Estimated by a model fitted to DFT

Crystal  Functional  Remark  Work of separation [J/m²]
ZrC(100)/Mo3Al2C(110)  ML-r2SCAN+rVV10  -  3.13
TiSb2(110)/Lu(0001)  ML-r2SCAN+rVV10  -  2.73
As2Te3(001)/CaI2(0001)  ML-r2SCAN+rVV10  -  0.19
In(110)/AuSn4(010)  ML-r2SCAN+rVV10  -  0.86
TaB(010)/RuO2(110)  ML-r2SCAN+rVV10  -  5.17
VN(100)/Cu15Si4(100)  ML-r2SCAN+rVV10  -  1.93
ZnTe(100)/BaCu2O2(001)  ML-r2SCAN+rVV10  -  1.05
interface between Y(0001) and LaAlO3(10−10)  ML-r2SCAN+rVV10  this method failed a lab check: a work of adhesion's change between two substrates  1.91
Cs2HgO2(001)/ZnTe(100)  ML-r2SCAN+rVV10  -  0.46
Au(111)/PrMg2(111)  ML-r2SCAN+rVV10  -  2.75
Pm-3m FeRh(100) on R-3m Sr2NI(10-14)  ML-r2SCAN+rVV10  this method failed a lab check: work of separation  1.81
TaO2(110)/NdHg(111)  ML-r2SCAN+rVV10  -  2.05